Estimates, from a fitted model

# ML-estimated Debye temperature [K]; ML-estimated atomic volume Ω [Å³]
ZrAl2O5 710, 10.60
Ba2Co2NiSe2O2 234, 18.46
Bi2IS 130, 32.7
SSn1.95Ge0.05 199, 25.4
ZnGaCuSe3 264, 22.1
BaGe4 255, 24.0
PrGeIr 237, 20.6
Cr0.7Ru0.3 476, 12.67
LaCoSb 247, 23.3
Tl2Pd3 198, 17.78
Ta3B 374, 14.58
YPt2Rh 286, 17.00
CeGa2Pd5 256, 16.34
YbHfGa2Fe5Ag 312, 15.16
LaIrSi2.82Ge0.18 377, 18.10
PrRh2Sn2 (#139) 252, 20.7
Si8Ag5 333, 17.52
NdGa3B 341, 17.20
BaSbPd 196, 29.4
BiCr0.23Mn0.77O3 320, 12.65
Pr0.686Tb0.294Sb0.81Te1.21 212, 29.5
DyP5 368, 20.1
WPd2Ba 174, 21.3
AgIr2O6 303, 12.09
Y3ZrSb5 265, 25.6
Sr2FeMn2As2O2 268, 17.36
Pr0.931Er0.049Sb0.81Te1.21 218, 30.0
Ti6.49Pd2.51P4 (I4/m) 426, 14.65
Er4Zr1.92Ti0.08In0.98Ge4 292, 21.5
SrCu 173, 31.3
La3Eu2Sn6Au6 200, 24.9
MnGaSi 440, 14.07